Estimates for ideal, clean interfaces

{"formula": "Tl(101̄0) (P6₃/mmc) on LaGa₂(0001) (P6/mmm)", "xc": "ML-r2SCAN+rVV10", "interface separation energy [J m⁻²]": 1.61}
{"formula": "brookite-type TiO₂(001) with a Sc(0001) overlayer", "xc": "ML-r2SCAN+rVV10", "remark": "this method failed a lab check: a work of adhesion's change between two substrates", "work of interfacial separation per unit area [J m⁻²]": 2.88}
{"formula": "Nb₂C(011̄1) with a Co(0001) overlayer", "xc": "ML-r2SCAN+rVV10", "remark": "this method has passed no lab check, and failed one on pairs that react", "work of interfacial separation per unit area [J m⁻²]": 3.96}
{"formula": "C2221 Y3TaO7(010) on I-42d CaGeN2(001)", "xc": "ML-r2SCAN+rVV10", "interface separation energy [J m⁻²]": 2.01}
{"formula": "P63/mmc Zr(10-11) on P6/mmm TaB2(10-12)", "xc": "ML-r2SCAN+rVV10", "interface separation energy [J m⁻²]": 5.2}
{"formula": "Pnma Ir3Si4(100) on P-3m1 ThCu2P2(10-11)", "xc": "ML-r2SCAN+rVV10", "remark": "this method failed a lab check: work of separation", "interface separation energy [J m⁻²]": 2.03}
{"formula": "AuSn(0001) (P6₃/mmc) on Zr₃Al₃C₅(0001) (P6₃/mmc)", "xc": "ML-r2SCAN+rVV10", "interface separation energy [J m⁻²]": 2.19}
{"formula": "YPd₃(100) (Pm3̄m) on Li₂PdO₂(001) (Immm)", "xc": "ML-r2SCAN+rVV10", "remark": "this method failed a lab check: work of separation", "interface separation energy [J m⁻²]": 1.34}
{"formula": "Ti₃AlC(100) (Pm3̄m) on Al₂O₃(100) (C2/m)", "xc": "ML-r2SCAN+rVV10", "remark": "this method failed a lab check: work of separation", "interface separation energy [J m⁻²]": 2.16}
{"formula": "Ta₂O₅(110) with a CuPd(110) overlayer", "xc": "ML-r2SCAN+rVV10", "remark": "this method failed a lab check: a work of adhesion's change between two substrates", "work of interfacial separation per unit area [J m⁻²]": 1.21}
{"formula": "TiO₂(110) (P4₂/mnm) on RbLuO₂(0001) (R3̄m)", "xc": "ML-r2SCAN+rVV10", "interface separation energy [J m⁻²]": 0.58}
{"formula": "PbWO₄(001) with a Cu(111) overlayer", "xc": "ML-r2SCAN+rVV10", "remark": "this method failed a lab check: a work of adhesion's change between two substrates", "work of interfacial separation per unit area [J m⁻²]": 0.8}